Estimated by a model fitted to DFT

| Crystal | Space group | Case | Theory | Migration barrier [eV] |
|---|---|---|---|---|
| scandium sesquioxide | Ia-3, #206 | V<sub>O</sub>-mediated F<sub>O</sub> diffusion, bixbyite, charge state +3 | ML-r²SCAN | 1.05 |
| zinc telluride | - | antimony hopping between interstitial positions, charge state +3 | estimated r²SCAN | 1.16 |
| tin(IV) oxide | P4<sub>2</sub>/mnm, #136 | V<sub>O</sub>-mediated C<sub>O</sub> diffusion, rutile, charge state -2 | ML-predicted HSE | 3.1 |
| aluminium nitride | - | V<sub>Al</sub>-mediated Sb<sub>Al</sub> diffusion, charge state -1 | ML-predicted r²SCAN | 3 |
| cobalt disilicide | Fm-3m, #225 | V<sub>Si</sub>-mediated Zn<sub>Si</sub> diffusion, fluorite-type | estimated r²SCAN | 1.76 |
| ZnSe | F-43m | Ti migration by the interstitial mechanism, zinc-blende, charge +3 | ML-estimated r²SCAN | 1.41 |
| silicon(IV) oxide | P3<sub>2</sub>21, #154 | sulfur hopping between interstitial positions, α-quartz, charge state +2 | estimated r²SCAN | 0.91 |
| hafnium(IV) oxide | P2<sub>1</sub>/c, #14 | gold hopping between interstitial positions, monoclinic, charge state +1 | surrogate r²SCAN | 2.5 |